A fitted model's guesses for real and hypothetical materials (not first-principles results):

orthorhombic SnHfSrS4 in Pnma, neutral sulfur vacancy defect, S-rich by ML-r2SCAN+rVV10 → E_f 3.23 eV
triclinic AlBa5Ge6C in P-1 by ML-PBEsol → modulus of rigidity (G) 20.6 GPa
tetragonal In2AsN in I-42d by ML-r2SCAN → plasma energy 0.68 eV
orthorhombic ZnMg2SeS2 in Cmc21, cerium atom occupying a magnesium lattice site, in the growth that favours it most by ML-r2SCAN with HSE06 band edges (remark: further charges may be stable) → E_form (E_F at midgap) 0.91 eV
amorphous 62.5ZnO·19.8GeO2·13.5WO3·4.2In2O3 by ML-r2SCAN+rVV10 (remark: a learned potential made the glass) → ρ 5.76 g/cm³
trigonal MoWS4 in P-3m1, sulfur interstitial, in the growth that favours it most by ML-r2SCAN+rVV10 with HSE06 band edges (remark: further charges may be stable) → E_form (E_F at midgap) 3.19 eV
CeO2 (111)/Cr (110) interface by ML-r2SCAN+rVV10 with HSE06 band edges → E_c − E_F at the interface 0.61 eV
amorphous Ta0.56Sr0.44O0.92N0.613 by an ML model of a learned potential → ρ 5.95 g/cm³
cubic Nb4CuSe8 in F-43m by ML-PBEsol → electron-phonon resistivity at 300 K 190 μΩ·cm
TiO2 (100) [P42/mnm] covered by MnPt (101) by ML-r2SCAN+rVV10 with HSE06 band edges (remark: this method failed a lab check) → E_c − E_F at the interface 0.62 eV
tetragonal Mn5Si2B in I4/mcm, B and Si on each other's sites, charge: 0 by ML-r2SCAN → site-exchange energy for two neighboring atoms 1.06 eV
Ca in Ta at 550 K by ML-r2SCAN → ΔG_seg (bulk → GB) -1.18 eV
monolayer phosphorene on graphite by ML-r2SCAN+rVV10 → rigid work of separation 0.34 J m-2
amorphous 42Ga2O3·33La2O3·25Ta2O5 by ML-r2SCAN (remark: a learned potential made the glass) → formation energy -2.97 eV atom⁻¹
P-4m2 AlGaAs2(001) [zincblende (100)] on Pmn21 Cu2MgSiS4(010) by ML-r2SCAN+rVV10 with HSE06 band edges → valence band discontinuity ΔE_v (positive if higher in AlGaAs2) 1.17 eV
orthorhombic Ba2SiTe4 in Ama2, (100) slab by ML-r2SCAN → surface formation energy 0.29 J m-2
amorphous Co71Ga14Zr15 by ML-r2SCAN (remark: a learned potential made the glass) → ρ 8.35 g/cm³
ThO2 (111) covered by YPt3 (100) by ML-r2SCAN+rVV10 with HSE06 band edges (remark: this method failed a lab check) → E_c − E_F at the interface 2.86 eV
orthorhombic HgBiCsTe3 in Cmcm by ML-r2SCAN+rVV10 (remark: without LO-TO splitting) → top zone-centre optical mode 149 cm-1
amorphous Si68Y22Al10 oxide by ML-r2SCAN+rVV10 (remark: a learned potential made the glass) → formation energy -3.18 eV atom⁻¹
tetragonal Zn3HgAs2I2 in I-42d by ML-r2SCAN+rVV10 → electron band mass 0.126 m0
Tl (0001) contact to ZrS3 monolayer by ML-r2SCAN+rVV10 with HSE06 band edges (remark: this method failed a lab check) → E_c − E_F at the interface 0.04 eV
amorphous Ge47Sn19S34 by ML-HSE06 (remark: a learned potential made the glass) → predicted band gap excluding tail states 1.62 eV
Hf2ReAl in Fm-3m, (331) surface by ML-r2SCAN → surface formation energy 2.19 J m-2
Tl in contact with CdZnTe2 (110) by ML-r2SCAN → interface energy E_int 0.16 J m-2
trigonal MnMg2F6 in P-31m by ML-r2SCAN → high-frequency dielectric constant ε_∞ (r2SCAN) 2.11
orthorhombic In2Mg4Y in Cmmm by ML-r2SCAN → plasma energy 5.10 eV
orthorhombic AlInF4 in Pnna, (001) slab, from the bulk band edges by ML-HSE06 → E_vac − E_VBM 5.70 eV
amorphous 41.9HfO2·19.8Al2O3·38.3ZnO by ML-r2SCAN (remark: a learned potential made the glass) → static dielectric constant 14.0
Li2Sr4BiAsTe2 in Pmmn by ML-DD-RSH-CAM with spin-orbit coupling → predicted E_gap 1.55 eV
Th3MoH5Pb3N15O4 in P21/c by ML-r2SCAN+rVV10 → modulus of rigidity (G) 25.7 GPa
NaTaO3/Ba0.5Ca0.5TiO3 on La0.5Y0.5AlO3(001) by an ML model of a dielectric-dependent hybrid + spin-orbit coupling (remark: this method failed a lab check) → conduction band discontinuity ΔE_c (positive if higher in Ba0.5Ca0.5TiO3) -0.41 eV